| Crystal | Space group | Method | Result |
|---|---|---|---|
| CrPdBa | P6̄m2 | ML-DFT-r2SCAN | interband ε2 (1.5 eV) 16 |
| Mg₂BaSi₂ | I4/mmm | ML-DFT-r2SCAN | interband ε2 (1.25 eV) 9 |
| YLiKF₅ | C2/c | ML-DFT-r2SCAN | predicted least direct gap 7.8 eV |
| C₁₆H₈O₁₀Nb₂ | I4₁22 | ML-r2SCAN+rVV10 | electron mass (in the ab plane) 8 m_e |
| V₂CoLi₂S₆ | C2/m | ML-DFT-r2SCAN | distance to the next conduction band of its spin 0.1 eV |
| TaScRuAl | F-43m | ML-DFT-r2SCAN | predicted gap slope with log volume 0.6 eV |
| AgRh₄B | Pmc2₁ | ML-DFT-r2SCAN | absorption of a small sphere in water (400 to 700 nm) 14 μm²/μm³ |
| RhMg₄Ti | P6/mmm | ML-DFT-r2SCAN | lowest plasmon 13 eV |
| Sr2PtGa7 | P-4m2 | ML-DFT-r2SCAN | absorption of a small sphere in water (700 to 1350 nm) 5.6 μm²/μm³ |
| Sc₂W₃O₁₂ | R3̄c | ML-DFT-HSE06 | reflectance below the gap 0.07 |
| YCuHfS4 | P4122 | ML-DFT-r2SCAN | cohesive energy 5.4 eV/atom |
| Ra₄Ba₂Sb₃Br₃ | Ima2 | ML-r2SCAN+rVV10 | predicted least direct gap with spin-orbit coupling 1.2 eV |